Rough figures, taken from calculations and perturbed at random.

For a Fe$_{\mathrm{Ti}}$-Va$_{\mathrm{O}}$ pair in antiferrodistortive strontium titanate (remark: sensitive to the host's soft mode; the perfect host can distort, which the reference lacks), the approximate HSE trap level E$_t$ − E$_v$ (+3/+4) is 0.34 eV.
Q: What is the approximate PBE0 trap level E$_t$ − E$_v$ (-2/-1) for a Sr$_{\mathrm{Hf}}$-W$_{\mathrm{Hf}}$ pair in monoclinic hafnium oxide (P2$_1$/c, No. 14)? A: 4.19 eV.
With the approximate HSE functional, the trap level E$_t$ − E$_v$ (+1/+2) for Li on Al's site in α-Al2O3 (R-3c) (remark: the host may rearrange around Li_Al(+2); the host may rearrange around Li_Al(+1)) works out to about 0.4 eV.
At the approximate r²SCAN level, the trap level E$_t$ − E$_v$ (+6/+7) for C on O's site next to interstitial Ga in beta-Ga2O3 (C2/m) (remark: C_O–Ga_i(+7) may not be converged; C_O–Ga_i(+6) may not be converged) is about 0.63 eV.
Question: For a Mo$_{\mathrm{W}}$-Va$_{\mathrm{Se}}$ pair in 2H-tungsten diselenide (P6$_3$/mmc, No. 194), what is the trap level E$_t$ − E$_v$ (-1/0) in approximate HSE? Answer: about 1.18 eV.
For the Ga$_{\mathrm{Ge}}$ defect in tetragonal germanium dioxide, the trap level E$_t$ − E$_v$ (-1/0) at the approximate PBE0 level of theory is 1.1 eV.
For the trap level E$_t$ − E$_v$ (-2/-1) for a P$_{\mathrm{Si}}$-Va$_{\mathrm{Si}}$ pair in β-silicon nitride (remark: the host may rearrange around P_Si–v_Si(-1); the host may rearrange around P_Si–v_Si(-2); P_Si–v_Si can rearrange into a lower defect), the approximate PBE0 value is about 3.27 eV.
Entry for N on O's site next to Ti on Ga's site in β-Ga2O3 (C2/m): approximate PBE0 trap level E$_t$ − E$_v$ (0/+1) = 2.47 eV.
For a N$_{\mathrm{P}}$-O$_{\mathrm{P}}$ pair in zinc blende gallium phosphide, approximate HSE gives the trap level E$_t$ − E$_v$ (0/+1) as about 1.9 eV.
Approximate HSE predicts the trap level E$_t$ − E$_v$ (0/+1) for a Li$_{\mathrm{Zn}}$-H$_{\mathrm{i}}$ pair in monoclinic InGaZnO$_4$ (IGZO) (P2/m, No. 10, modeled as an ordered alloy) to be 0.28 eV.
Approximate HSE predicts the trap level E$_t$ − E$_v$ (-1/0) for a Hf$_{\mathrm{Al}}$-Va$_{\mathrm{Al}}$ pair in sapphire (alumina) to be about 1.51 eV.
The entry for an Al$_{\mathrm{Si}}$-Li$_{\mathrm{i}}$ pair in low quartz (silica) (remark: some electrons of Al_Si–Li_i(-2) may be the host's own) records the approximate PBE0 trap level E$_t$ − E$_v$ (-2/0) as 7.87 eV.
The trap level E$_t$ − E$_v$ (-1/0) that approximate r²SCAN assigns to a C$_{\mathrm{N}}$-Sc$_{\mathrm{Al}}$ pair in w-aluminum nitride is about 2.53 eV.
The entry for a F$_{\mathrm{O}}$-Sn$_{\mathrm{Zn}}$ pair in zincite (zinc oxide) records the approximate r²SCAN trap level E$_t$ − E$_v$ (+1/+3) as 1.11 eV.
The approximate r²SCAN functional places the trap level E$_t$ − E$_v$ (-2/0) for a Mg$_{\mathrm{Sc}}$-H$_{\mathrm{i}}$ pair in cubic scandium oxide at 3.36 eV.
[approximate r²SCAN] The trap level E$_t$ − E$_v$ (-2/-1) for the Va$_{\mathrm{N}}$ defect in wurtzite aluminum nitride is about 4.8 eV.
